A fitted model's guesses:

Crystal, Space group, Method, Result
orthorhombic CaNi5Si3, "Cmcm, No. 63", ML-r2SCAN meta-GGA, shear modulus G 64 GPa
hexagonal BaZr3Sn3P16, "P63/mmc, No. 194", ML-r2SCAN meta-GGA, bulk modulus 57 GPa
hexagonal calcium monophosphide (10-10)/trigonal SrMg2Sb2(10-11), -, ML-r2SCAN+rVV10 with HSE06 band edges, valence band step from SrMg2Sb2 to CaP 0.14 eV
tetragonal Mg8Ag(1 0 1) slab, "I4/mmm, No. 139", ML-r2SCAN meta-GGA, electron work function 3.71 eV